Machine-learning estimates, not calculations

ZrSi(001) [Cmcm] with a ThNi<sub>2</sub>(0001) [P6/mmm] overlayer | ML-r2SCAN+rVV10 | work of separation: 4.14 J/m²
Pmmn Cu3Al(001) on P-3m1 PdTe2(0001) | ML-r2SCAN+rVV10 | work of separation: 1.41 J/m²
Au(110) [Fm-3m] with a NdZn(110) [Pm-3m] overlayer | ML-r2SCAN+rVV10 | work of separation: 3.02 J/m²
WS<sub>2</sub>(0001) [P6<sub>3</sub>/mmc] with a ZrMo<sub>2</sub>(111) [Fd-3m] overlayer | ML-r2SCAN+rVV10 (remark: this method failed a lab check: work of separation) | work of separation: 1.84 J/m²
BeO(0001)B [P6<sub>3</sub>mc] with a FePt(101) [P4/mmm] overlayer | ML-r2SCAN+rVV10 (remark: this method failed a lab check: work of separation) | work of separation: 1.22 J/m²
P42/mnm SnO2(101) on Fm-3m BaF2(110) | ML-r2SCAN+rVV10 | work of separation: 0.96 J/m²
I4/m Zr5Te4(110) on P-3m1 Er2O2Se(0001) | ML-r2SCAN+rVV10 (remark: this method failed a lab check: work of separation) | work of separation: 1.01 J/m²
Pm-3m MgPd(110) on Pmn21 AgCd2GaS4(100) | ML-r2SCAN+rVV10 (remark: this method failed a lab check: work of separation) | work of separation: 1.3 J/m²
Pnma Nb2C(100) on Fm-3m TaC(100) | ML-r2SCAN+rVV10 | work of separation: 3.33 J/m²
Mo<sub>2</sub>C(101) [Pbcn] with a Rh<sub>2</sub>P(111) [Fm-3m] overlayer | ML-r2SCAN+rVV10 | work of separation: 3.85 J/m²
Ti(0001) on W-ended WC(0001) (tungsten carbide structure) | ML-r2SCAN+rVV10 (remark: this method has passed no lab check, and failed one on pairs that react) | work of separation: 5.27 J/m²
NiSi(111) [Pnma] with a V<sub>3</sub>B<sub>4</sub>(001) [Immm] overlayer | ML-r2SCAN+rVV10 | work of separation: 4.5 J/m²